Estimated by a model fitted to DFT

Crystal & Method & Remark & Work of separation [J/m²] \\
\hline
cubic CoGa(111)/L12 VRh₃(111) & estimated r2SCAN+rVV10 & - & 4.39 \\
tetragonal Ba₂Nb₅O₉(001)/chalcopyrite MgGeP₂(001) & estimated r2SCAN+rVV10 & this method failed a lab check: work of separation & 1.23 \\
hexagonal Nb₃Te₄(10-10)/η′-Cu₆Sn₅(001) & estimated r2SCAN+rVV10 & - & 1.26 \\
hexagonal Nb₃Se₄(10-10)/cubic BN(110) & estimated r2SCAN+rVV10 & this method failed a lab check: work of separation & 1.22 \\
monoclinic ZnSiO₃(110)/cubic MgS(100) & estimated r2SCAN+rVV10 & - & 0.67 \\
tetragonal TiAl₃(112)/hexagonal Be(10-10) & estimated r2SCAN+rVV10 & - & 2.91 \\
La(111) on ZrC(001) (rock salt structure) & estimated r2SCAN+rVV10 & this method has passed no lab check, and failed one on pairs that react & 2.16 \\
P63/mmc C(0001) on P4/mmm K2PtCl4(111) & estimated r2SCAN+rVV10 & this method failed a lab check: work of separation & 0.18 \\
Cr(110)/B-terminated CuAl2-type W₂B(001) interface & estimated r2SCAN+rVV10 & this method has passed no lab check, and failed one on pairs that react & 4.96 \\
cubic ScPtSb(110)/tetragonal ZnGeP₂(110) & estimated r2SCAN+rVV10 & - & 1.53 \\
cubic Cu₃Au(110)/cubic LaPt₂(100) & estimated r2SCAN+rVV10 & - & 2.87 \\
rhombohedral RbHoS₂(0001)/cubic Na₂Se(111) & estimated r2SCAN+rVV10 & - & 0.48 \\
R-3m Bi2Te3(0001) on F-43m BN(111)A & estimated r2SCAN+rVV10 & - & 0.34 \\
monoclinic TaSb₂(001)/cubic BaSnO₃(110) & estimated r2SCAN+rVV10 & this method failed a lab check: work of separation & 3.03 \\
SiC(110) (F-43m)/rhombohedral LaAlO₃(10-14) & estimated r2SCAN+rVV10 & - & 3.22 \\
cubic MgAu(110)/bcc V(110) & estimated r2SCAN+rVV10 & - & 3.01 \\